Estimated by a model fitted to DFT

crystal & symmetry & case & functional & remark & result \\
\hline
corundum (aluminium oxide) & - & V$_\text{O}$–P$_\text{O}$ & ML-predicted HSE06 hybrid DFT & shallow levels aren't counted & trap depth E$_{c}$ − E$_{t}$ (0/-) 3.22 eV \\
C & Fd-3m & Sr on C's site next to interstitial C & ML-HSE06 hybrid DFT & shallow levels aren't counted & trap depth E$_{c}$ − E$_{t}$ (2+/+) 3.69 eV \\
wurtzite aluminium nitride & #186 & Cr$_\text{i}$–S$_\text{N}$ & estimated HSE06 hybrid DFT & shallow levels aren't counted & trap depth E$_{c}$ − E$_{t}$ (0/-) 0.18 eV \\
rhombohedral lanthanum aluminum oxide & - & Cu$_\text{i}$–In$_\text{Al}$ & surrogate HSE06 hybrid DFT & shallow levels aren't counted & trap depth E$_{c}$ − E$_{t}$ (3+/2+) 4.8 eV \\
baddeleyite-type hafnium dioxide & - & Nb$_\text{Hf}$–B$_\text{Hf}$ & estimated HSE06 hybrid DFT & shallow levels aren't counted & trap depth E$_{c}$ − E$_{t}$ (0/-) 1.56 eV \\
cubic zinc(II) sulfide & - & Si$_\text{Zn}$–Be$_\text{Zn}$ & surrogate HSE06 hybrid DFT & shallow levels aren't counted & trap depth E$_{c}$ − E$_{t}$ (2+/0) 0.96 eV \\
cubic Sc2O3 & Ia-3 & Si on Sc's site next to interstitial vanadium (V, which isn't a vacancy) & surrogate HSE06 hybrid DFT & shallow levels aren't counted & trap depth E$_{c}$ − E$_{t}$ (-/2-) 0.29 eV \\
zinc-blende gallium monoarsenide & #216 & V$_\text{Ga}$–Cd$_\text{Ga}$ & ML-estimated HSE06 hybrid DFT & shallow levels aren't counted & trap depth E$_{c}$ − E$_{t}$ (3-/4-) 0.13 eV \\